B2Ca6Pt13SrY (space group C2/m, No. 12); ML-r²SCAN; volume-specific absorption cross-section σ_abs/V of a small sphere in H₂O (400–700 nm): 19.5 μm²/μm³
Al2GaGdIn3Si3 (space group Pmm2, No. 25); ML-r²SCAN; volume-specific absorption cross-section σ_abs/V of a small sphere in H₂O (400–700 nm): 9.2 μm²/μm³
Ba2As (space group R-3m); ML-r²SCAN+rVV10; volume-specific absorption cross-section σ_abs/V of a small sphere in H₂O (400–700 nm): 11.1 μm²/μm³
Mg3Mn4Pd4Au intermetallic (space group R3, No. 146); ML-r²SCAN; volume-specific absorption cross-section σ_abs/V of a small sphere in H₂O (400–700 nm): 21.1 μm²/μm³
zirconium rhodium gold boride Zr2Rh4Au2B (space group I4/mmm, No. 139); ML-r²SCAN; volume-specific absorption cross-section σ_abs/V of a small sphere in H₂O (400–700 nm): 9.1 μm²/μm³
cesium silicide CsSi3 (space group I4/mmm, No. 139); ML-r²SCAN; volume-specific absorption cross-section σ_abs/V of a small sphere in H₂O (400–700 nm): 8.05 μm²/μm³
Hf2Cu3 intermetallic (space group C2/c, No. 15); ML-r²SCAN; volume-specific absorption cross-section σ_abs/V of a small sphere in H₂O (400–700 nm): 16.3 μm²/μm³
La5SnRh6 intermetallic (space group Immm, No. 71); ML-r²SCAN; volume-specific absorption cross-section σ_abs/V of a small sphere in H₂O (400–700 nm): 13.9 μm²/μm³
LaTiAu2Sn (space group I-4m2); ML-r²SCAN; volume-specific absorption cross-section σ_abs/V of a small sphere in H₂O (400–700 nm): 16.3 μm²/μm³
SrAg3Au intermetallic (space group I4mm, No. 107); ML-r²SCAN; volume-specific absorption cross-section σ_abs/V of a small sphere in H₂O (400–700 nm): 34.3 μm²/μm³
Y15Hf4Nb12Ru8 intermetallic (space group I4/m, No. 87); ML-r²SCAN; volume-specific absorption cross-section σ_abs/V of a small sphere in H₂O (400–700 nm): 13.0 μm²/μm³
Cu5AgBi (space group P4/mmm); ML-r²SCAN; volume-specific absorption cross-section σ_abs/V of a small sphere in H₂O (400–700 nm): 21.0 μm²/μm³
Mg18N3O7Sn6Y3 (space group Fm-3m, No. 225); ML-r²SCAN; volume-specific absorption cross-section σ_abs/V of a small sphere in H₂O (400–700 nm): 8.95 μm²/μm³
UZn2Cu (space group Pmma); ML-r²SCAN; volume-specific absorption cross-section σ_abs/V of a small sphere in H₂O (400–700 nm): 16.0 μm²/μm³
Pt5AuTi intermetallic (space group P4/mmm, No. 123); ML-r²SCAN; volume-specific absorption cross-section σ_abs/V of a small sphere in H₂O (400–700 nm): 9.7 μm²/μm³
Ga7Sn6 intermetallic (space group R-3m, No. 166); ML-r²SCAN; volume-specific absorption cross-section σ_abs/V of a small sphere in H₂O (400–700 nm): 3.35 μm²/μm³
SrTiIn intermetallic (space group P2_1/c, No. 14); ML-r²SCAN; volume-specific absorption cross-section σ_abs/V of a small sphere in H₂O (400–700 nm): 21.5 μm²/μm³
La3Pd2Ag intermetallic (space group R-3c, No. 167); ML-r²SCAN; volume-specific absorption cross-section σ_abs/V of a small sphere in H₂O (400–700 nm): 25.1 μm²/μm³
Sr3CaIr8 intermetallic (space group R3m, No. 160); ML-r²SCAN; volume-specific absorption cross-section σ_abs/V of a small sphere in H₂O (400–700 nm): 14.9 μm²/μm³
Ti5In2Ga intermetallic (space group I4/mmm, No. 139); ML-r²SCAN; volume-specific absorption cross-section σ_abs/V of a small sphere in H₂O (400–700 nm): 15.4 μm²/μm³
HfNbNi2Sn2Rh4 (space group P4/mmm); ML-r²SCAN; volume-specific absorption cross-section σ_abs/V of a small sphere in H₂O (400–700 nm): 10.1 μm²/μm³
scandium nickel platinum germanide Sc2Ni4PtGe3 (space group P-4m2, No. 115); ML-r²SCAN; volume-specific absorption cross-section σ_abs/V of a small sphere in H₂O (400–700 nm): 19.1 μm²/μm³
AlC2Nb4Se (space group P-6m2, No. 187); ML-r²SCAN; volume-specific absorption cross-section σ_abs/V of a small sphere in H₂O (400–700 nm): 14.9 μm²/μm³
chromium palladium antimonide CrPd9Sb2 (space group P4/mmm, No. 123); ML-r²SCAN; volume-specific absorption cross-section σ_abs/V of a small sphere in H₂O (400–700 nm): 13.9 μm²/μm³